Calculated results with some random noise added

α-Al2O3, nitrogen atom occupying an oxygen site beside gallium on the aluminum site by approximate HSE06 => depth of the +2/+1 level below the CBM 6.76 eV
polar orthorhombic HfO2, mobile interstitial S, q = +2 by approximate r2SCAN => migration barrier (along [0 0 1]) 1.31 eV
α-quartz SiO2, Ga at a Si site paired with a Na_i interstitial by approximate HSE06 => binding energy (positive if they attract) (between neutral defects) 7.56 eV
hexagonal GaN, O substituting for N paired with O at a N site by approximate HSE06 => complex binding energy with E_F at the conduction band's bottom -0.55 eV